These calculated values have been blurred a little, so none is exact

cubic GaAs, V_Ga vacancy beside In at a Ga site | approximate HSE06 (remark: In_Ga–v_Ga can rearrange into a lower defect) | CBM-referenced depth of ε(-2/-3): 0.63 eV
wurtzite GaN (P63mc), C on N's site next to Ge on Ga's site | approximate HSE06 | depth of the +1/0 level below the CBM: 2.88 eV
zircon-type HfSiO4, Al on Si's site next to Ti on Hf's site | approximate HSE06 | transition level below conduction band (-1/-2): 3.3 eV
monoclinic Ga2O3, single Zn atom replacing Ga next to the Ca-on-Ga substitution | approximate HSE06 | distance of the 0/-1 level below the conduction band: 3.21 eV
4H-SiC (P63mc), H_i defect paired with the V_C defect at nearest-neighbour distance | approximate HSE06 | +1/0 level below the conduction band minimum: 1.27 eV
CuAu-type InGaAs2, Si on the Ga sublattice paired with the H_i defect at nearest-neighbour distance, an ordered alloy | approximate HSE06 (remark: Si_Ga–H_i(+2) can rearrange into a lower defect) | charge transition level (+2/0) below the conduction band minimum: 0.31 eV
c-Si, nearest-neighbor pair of a vacancy on the Si site and Ge on the Si site | approximate HSE06 | charge transition level (+1/0) below the conduction band minimum: 0.99 eV
bixbyite In2O3, nearest-neighbor pair of a Si atom occupying an In site and a C_O substitution | approximate HSE06 (remark: C_O–Si_In(+5) has rearranged away from the named sites; C_O–Si_In(+5) may not be converged; C_O–Si_In(+4) has rearranged away from the named sites) | CBM-referenced depth of ε(+5/+4): 0.87 eV
monoclinic HfO2 (P21/c), Ti substituting for Hf with S at a site normally held by O as its nearest neighbour | approximate HSE06 (remark: S_O–Ti_Hf(+6) may not be converged; the host may rearrange around S_O–Ti_Hf(+6)) | depth of the +6/+4 level below the CBM: 5.05 eV
monoclinic ZrO2 (P21/c), F on O's site next to La on Zr's site | approximate HSE06 | +1/0 level below the conduction band minimum: 4.77 eV
2H-AlN, B occupying one Al site and a vacancy on the N sublattice on neighbouring sites | approximate HSE06 (remark: B_Al–v_N can rearrange into a lower defect) | +2/+1 transition level relative to the CBM (downward): 4.4 eV
HfZrO4 (Pc), complex of a N atom occupying an O site and Sc substituting for Hf, an ordered alloy | approximate HSE06 | E_C − ε(0/-2): 3.71 eV